Estimates, from a fitted model

# ML-estimated Debye temperature [K]; ML-estimated melting point [K]
Gd$_{0.15}$Tm$_{0.85}$Au, 183 1844
AuBaTbTe$_3$, 166 1434
CMnN$_3$Ta, 384 1621
CCdCo$_3$, 415 1336
Ba0.425Nd0.425Ir4As12, 301 1623
SrZn2O3, 418 1801
Cr$_6$GeN$_6$, 697 1935
LaMoO$_{14}$Os$_3$Tl$_3$, 238 1151
BiFeY, 233 1582
NNi$_2$O$_2$Y, 438 1810
GdAlRu, 270 1540
Pd$_{0.6}$Ni$_{0.4}$As, 275 1027
TbH3 (space group R-3), 423 1365
Ge$_5$NiZr$_8$, 382 2178
KCo$_{0.1}$Ni$_{1.9}$S$_2$, 257 1180
SbZr$_3$, 213 2001